Surrogate-model predictions

With ML-predicted r2SCAN+rVV10, we obtain for I4/mmm TiGa3(101) on F-43m GaSb(110) (remark: this method failed a lab check: work of separation) a work of separation of 1.5 J/m².

Calculations on Zn(0001) (P6_3/mmc) deposited on GeTe(100) (Fm-3m) with ML-predicted r2SCAN+rVV10 (remark: this method failed a lab check: work of separation) yield a work of separation of 0.7 J/m².

Calculations on BaAu2P4(001) (Fddd) deposited on TiO2(112) (I4_1/amd) with ML-predicted r2SCAN+rVV10 yield a work of separation of 0.5 J/m².

Calculations on Sc(0001) on TiO2(001) (brookite structure) with ML-predicted r2SCAN+rVV10 (remark: this method failed a lab check: a work of adhesion's change between two substrates) yield a work of separation of 2.9 J/m².

Calculations on P4/mmm Sr2Nb5O9(001) on Fm-3m CaF2(110) with ML-predicted r2SCAN+rVV10 (remark: this method failed a lab check: work of separation) yield a work of separation of 1.2 J/m².

With ML-predicted r2SCAN+rVV10, we obtain for Fm-3m Rh(100) on Fm-3m HfC(100) a work of separation of 3.8 J/m².

With ML-predicted r2SCAN+rVV10, we obtain for W2C(010) (Pbcn) deposited on CoSi(111) (P2_13) a work of separation of 4.7 J/m².

With ML-predicted r2SCAN+rVV10, we obtain for HfIr3(111) (Pm-3m) deposited on CuS(0001) (P6_3/mmc) a work of separation of 2.6 J/m².